Calculated results with some random noise added

Compound; Symmetry; Case; Functional; Remark; Result
Si-I; -; C–Sb complex (C_Si–Sb_Si); approximate hybrid DFT (HSE06); -; E_bind for C_Si[0] + Sb_Si[+] + 2 e⁻ -> (C_Si–Sb_Si)[-] (isolated defects minus complex) -0.11 eV
monoclinic HfO2; -; vacancy-assisted diffusion of substitutional N on O sites, 1- charge state; approximate DFT (r2SCAN); -; migration barrier height along [0 1 0] 3.43 eV
bixbyite Y2O3; -; vacancy-assisted diffusion of substitutional N on O sites, 1- charge state; approximate DFT (r2SCAN); At the highest saddle the closed shell isn't the lowest electronic state; ΔE_m for 3D migration 2.61 eV
zincblende GaP; -; Ta_i migration, 2+ charge state, unpaired electrons: 3; approximate hybrid DFT (HSE06); "If the spin changes on the way, to 1 unpaired electrons, the barrier in r2SCAN could be as low as 1.89 eV; If the spin changes on the way, to 1 unpaired electrons, the barrier in HSE06 could be as low as 2.06 eV"; ΔE_m for 3D migration 2.52 eV
cubic diamond (C); -; H at an interstitial site; approximate hybrid DFT (HSE06); -; acceptor ionization energy (0/-) 3.68 eV
hexagonal GaN; -; O–O complex (O_N–O_N); approximate hybrid DFT (HSE06); -; (2+/0) defect level above the top of the valence band 3.04 eV
A-type La2O3; -; Ge–N complex (Ge_La–N_O); approximate hybrid DFT (HSE06); "Ge_La–N_O(+8) may not be converged; Ge_La–N_O(+6) may not be converged"; (8+/6+) defect level above the top of the valence band 0.26 eV
cubic InP; F-43m, cubic; Zn–vacancy complex (Zn_In–V_In); approximate hybrid DFT (HSE06); "Zn_In–v_In(0) can rearrange into a lower defect; the host may rearrange around Zn_In–v_In(0); Zn_In–v_In can rearrange into a lower defect"; (0/3-) defect level above the top of the valence band 1.13 eV
tetragonal rutile SnO2; -; Ta–H complex (Ta_Sn–H_i); approximate hybrid DFT (HSE06); -; E_bind for p-type limit, E_F = E_v (isolated defects minus complex) -0.63 eV
θ-Al2O3; -; Co_i migration, neutral charge state, unpaired electrons: 1; approximate hybrid DFT (HSE06); -; migration barrier height along [0 1 0] 0.32 eV
m-ZrO2; -; Mg–N complex (Mg_Zr–N_O); approximate hybrid DFT (HSE06); -; E_bind for Mg_Zr[2-] + N_O[2+] -> (Mg_Zr–N_O)[0] (isolated defects minus complex) 1.65 eV
beta-Ga2O3; C2/m; S on O's site; approximate hybrid DFT (HSE06); -; (2+/0) defect level above the top of the valence band 1.25 eV